Please note that all values here are machine-learned estimates of the indicated method's results, not actual calculations or measurements. Some random noise has been added.

Note on the Au(001)/scheelite-structured LiYF$_{4}$(112) junction incorporating a sheet density of 9.9e14 C atoms per cm² (remark: not checked against measurements): interfacial work of separation with estimated r²SCAN is about 0.1 J m⁻².
Note on Ag(111) on α-MoB-structured MoB(112) with an amount of C equivalent to 3/4 ML where the two meet (remark: this method has passed no lab check, and failed one on pairs that react): relaxed separation energy per unit area with estimated r2SCAN+rVV10 is about 1.24 J m⁻².
If estimated r2SCAN+rVV10 is used for an interface holding 7.2 atoms/nm² of Cl between Pt(001) and monoclinic tungsten trioxide-structured WO$_{3}$(010) (remark: this method failed a lab check: a work of adhesion's change between two substrates), the resulting work of separation after relaxation is 0.3 J m⁻².
In the case of the Cu(111)/B-terminated aluminium diboride-structured MgB$_{2}$(10-14) boundary decorated with 8.7e14 H atoms per square centimetre (remark: not checked against measurements), the relaxed work of separation (cost per unit area of detaching the film, with the impurity on the more favourable face) from estimated r²SCAN is about 1.1 J m⁻².
We report the estimated r²SCAN relaxed work of separation (cost per unit area of detaching the film, with the impurity on the more favourable face) for the Zn(0001)/CrB-structured NbB(111) interface after the addition of 2.4e14 Cl atoms per square centimetre (remark: not checked against measurements) as about 1.4 J m⁻².
In this work, the relaxed interfacial work of separation for CoAl(110) on rhombohedral MoB2-structured MoB$_{2}$(01-12) with 0.58 ML of Al trapped beneath the film (remark: this method has passed no lab check, and failed one on pairs that react) at the estimated r2SCAN+rVV10 level is 3.3 J m⁻².
For a system consisting of Cd(0001) on B-terminated CuAl2-structured Ta$_{2}$B(001) with H at 8.0 atoms per nm² where the two meet (remark: this method has passed no lab check, and failed one on pairs that react), the estimated r2SCAN+rVV10 interfacial work of separation (both surfaces relaxed, impurity retained by the one that binds it more strongly) is 0.9 J m⁻².
Evaluating the work of separation (relaxed, with the impurity staying on whichever surface gives the lower energy) for the Cd(0001)/scheelite-structured BaWO$_{4}$(001) boundary decorated with 1.3e15 F atoms per square centimetre (remark: this method failed a lab check: a work of adhesion's change between two substrates) with estimated r2SCAN+rVV10 gives about 0.7 J m⁻².
Here the film-substrate work of separation (including relaxation, with the impurity remaining on the surface where it is more stable) for a film of NiAl(110) on Co2Si-structured Ni$_{2}$Si(210) with H at a dose of 9.7e14 cm^-2 at the interface (remark: not checked against measurements) is given by estimated r²SCAN as 1.55 J m⁻².
For the relaxed film-substrate work of separation for δ-MoN-structured MoN(0001) coated with In(101), with B at a dose of 9.7e14 cm^-2 at the boundary (remark: not checked against measurements), the estimated r²SCAN value is 0.4 J m⁻².
